Surrogate-model predictions

According to surrogate r2SCAN+rVV10, a MoP(10-10)/W5Si3(100) stack has a work of separation W_sep of 2.38 J/m². At the surrogate r2SCAN+rVV10 level, a ZrRu(111)/LaAsTe(001) stack (remark: this method failed a lab check: work of separation) shows a work of separation W_sep of 2.23 J/m². According to surrogate r2SCAN+rVV10, a FeCo(110)/SrAgP(10-10) stack (remark: this method failed a lab check: work of separation) has a work of separation W_sep of 1.7 J/m². At the surrogate r2SCAN+rVV10 level, a W2B(211)/BaZrO3(110) stack (remark: this method failed a lab check: work of separation) shows a work of separation W_sep of 1.94 J/m². At the surrogate r2SCAN+rVV10 level, a TiSi(210)/HoN(100) stack (remark: this method failed a lab check: work of separation) shows a work of separation W_sep of 1.9 J/m². At the surrogate r2SCAN+rVV10 level, the Sn(100)–BaWO4(001) (scheelite structure) interface (remark: this method failed a lab check: a work of adhesion's change between two substrates) shows a work of separation W_sep of 0.33 J/m². According to surrogate r2SCAN+rVV10, a TiSi2(010) (Fddd)/LuPO4(110) stack (remark: this method failed a lab check: work of separation) has a work of separation W_sep of 0.87 J/m². According to surrogate r2SCAN+rVV10, Pm-3m ZrIr3(100) on R-3m NaTmS2(10-14) (remark: this method failed a lab check: work of separation) has a work of separation W_sep of 2.41 J/m². At the surrogate r2SCAN+rVV10 level, a Mo3B2(110)/SrS(100) stack (remark: this method failed a lab check: work of separation) shows a work of separation W_sep of 1.2 J/m². At the surrogate r2SCAN+rVV10 level, a Nb(110)/NdHg(110) stack shows a work of separation W_sep of 2.61 J/m². At the surrogate r2SCAN+rVV10 level, a HfW2(100)/PtSb(10-10) stack shows a work of separation W_sep of 3.58 J/m². At the surrogate r2SCAN+rVV10 level, Im-3m Nb(111) on Cmcm La3TaO7(110) (remark: this method failed a lab check: work of separation) shows a work of separation W_sep of 1.92 J/m².